Estimates, from a fitted model

Columns: ML-estimated band gap [eV]; ML-estimated static dielectric constant; ML-estimated enthalpy of formation [eV/atom]
MoNd₂O₅ 0.80 18 -3.16
Rb₀.₀₈K₀.₉₂Cl 8.27 4.8 -2.26
MnSeO2.7Cl0.3 4.02 9 -1.40
CuGeO₆Sc₂ 2.97 13 -2.72
BrLaN₂Tc 1.28 21 -1.19
Br₂Co₂O₅Sr₃ 1.91 11 -2.29
CoO₆TeY (P-31c) 2.45 11 -2.08
HoLiSe₂ 2.77 16 -1.91
Ag₂InSSe₂ 1.25 11 -0.38
IrMo₂O₈ 1.50 10 -1.57
SmI2 1.68 8 -1.63
Ce2P3Cl3O6 3.29 7.7 -2.59
BeCu2(PTe3)2 0.98 13 -0.14
CsSn₀.₁₇Ge₀.₈₃Cl₃ 3.13 15 -1.55
MnSe₀.₉₅S₀.₀₅ 2.92 10 -0.84
Ba₆Ag₄.₃Ge₂.₇S₁₆ 2.59 12 -1.29
Cu₂K₂O₄Ti 2.58 10 -1.93
Cr₄O₃ 1.24 12 -1.58
MoSi₀.₀₀₁Se₁.₉₉₉ 1.42 14 -0.80
AuOF 1.95 7.1 -0.51
CsAg2O3 1.26 10 -0.58
BiClSe 1.52 37 -0.67
Ce0.05Y1.95FeMnO6 1.36 20 -2.94
CsFe₂₁Na₈O₃₆ 1.73 14 -1.76